Surrogate-model predictions for possibly hypothetical materials

amorphous Si50B35Ga15 oxynitride with 30% N by ML-r²SCAN+rVV10 (remark: a learned potential made the glass) -> formation energy E_f -2.1 eV per atom
amorphous 76Nb₂O₅-24Sc₂O₃ (mol%) by ML-r²SCAN+rVV10 (remark: a learned potential made the glass) -> formation energy E_f -3.1 eV per atom
amorphous 26.6Ga₂O₃-46.8ZnO-13.9SnO₂-12.7SiO₂ (mol%) by ML-r²SCAN+rVV10 (remark: a learned potential made the glass) -> formation energy E_f -2.0 eV per atom
amorphous 47ZrO₂-38HfO₂-15BaO (mol%) by ML-r²SCAN+rVV10 (remark: a learned potential made the glass) -> formation energy E_f -3.7 eV per atom
a-Zr₅₁H₄₂Ca₇ (density 2.216 g/cm³) by ML-r²SCAN+rVV10 (remark: a learned potential made the glass) -> formation energy E_f -0.3 eV per atom
Ni₅₈Si₃₁Nb₁₁ metallic glass by ML-r²SCAN (remark: a learned potential made the glass) -> formation energy E_f -0.4 eV per atom
amorphous 48.1SiO₂-44.9GeO₂-4.8Na₂O-2.1B₂O₃ (mol%) by ML-r²SCAN+rVV10 (remark: a learned potential made the glass) -> formation energy E_f -2.4 eV per atom
amorphous Te73Zr27 oxynitride with 25% N by ML-r²SCAN+rVV10 (remark: a learned potential made the glass) -> formation energy E_f -1.5 eV per atom
amorphous In71Zn11Sn10Ga8 oxide by ML-r²SCAN+rVV10 (remark: a learned potential made the glass) -> formation energy E_f -1.8 eV per atom
a-Ge₈Se₇₃Sn₁₉ by ML-r²SCAN+rVV10 (remark: a learned potential made the glass) -> formation energy E_f -0.2 eV per atom
amorphous Si52C34N14 at 2.215 g/cm³ by ML-r²SCAN+rVV10 (remark: a learned potential made the glass) -> formation energy E_f 0.1 eV per atom
amorphous 63CaO-23ZrO₂-14TiO₂ (mol%) by ML-r²SCAN+rVV10 (remark: a learned potential made the glass) -> formation energy E_f -3.4 eV per atom
a-Ge₂₃Si₈Te₄₄Se₂₅ by ML-r²SCAN+rVV10 (remark: a learned potential made the glass) -> formation energy E_f -0.1 eV per atom
amorphous 51.3SiO₂-44GeO₂-4.7Al₂O₃ (mol%) by ML-r²SCAN+rVV10 (remark: a learned potential made the glass) -> formation energy E_f -2.4 eV per atom
amorphous B37Sn34W29 oxide by ML-r²SCAN+rVV10 (remark: a learned potential made the glass) -> formation energy E_f -2.1 eV per atom
a-Si₀.₈₃Zr₀.₁₇O₀.₈N₀.₈ by ML-r²SCAN+rVV10 (remark: a learned potential made the glass) -> formation energy E_f -2.0 eV per atom
amorphous 51SiO₂-49HfO₂ (mol%) by ML-r²SCAN+rVV10 (remark: a learned potential made the glass) -> formation energy E_f -3.3 eV per atom
a-P₆₈B₃₂ (density 2.479 g/cm³) by ML-r²SCAN+rVV10 (remark: a learned potential made the glass) -> formation energy E_f 0.1 eV per atom
amorphous 81.7TeO₂-18.3Ta₂O₅ (mol%) by ML-r²SCAN+rVV10 (remark: a learned potential made the glass) -> formation energy E_f -1.7 eV per atom
amorphous 32.6Ga₂O₃-51.9SiO₂-15.6Al₂O₃ (mol%) by ML-r²SCAN+rVV10 (remark: a learned potential made the glass) -> formation energy E_f -2.6 eV per atom
amorphous Hf53Zn47 oxide by ML-r²SCAN+rVV10 (remark: a learned potential made the glass) -> formation energy E_f -2.9 eV per atom
amorphous Ge53Pb47 oxide by ML-r²SCAN+rVV10 (remark: a learned potential made the glass) -> formation energy E_f -1.6 eV per atom
a-Sb₃₄In₂₁Te₃₅S₁₀ by ML-r²SCAN+rVV10 (remark: a learned potential made the glass) -> formation energy E_f -0.1 eV per atom
a-Hf₀.₆₉Al₀.₁₆Sc₀.₁₅O₀.₇₃₈N₀.₇₃₈ by ML-r²SCAN+rVV10 (remark: a learned potential made the glass) -> formation energy E_f -2.6 eV per atom